## CdZnSe₂ [#122], Li substitutional on Cd
ML-DD-RSH-CAM results
remark: further charges may be stable
transition level below conduction band (+1/0): 2.03 eV

## La2MoO6 [P212121], Mo on La's site
ML-r2SCAN with HSE06 band edges results
remark: further charges may be stable
transition level below conduction band (+1/0): 1.04 eV

## calcium magnesium silicide (CaMgSi) [#62], La substitutional on Ca
ML-DD-RSH-CAM results
remark: further charges may be stable
transition level below conduction band (+1/0): 0.00 eV

## ZrGe₂O₆ [#15], Ta substitutional on Zr
ML-HSE06 results
remark: further charges may be stable
transition level below conduction band (+1/0): 1.26 eV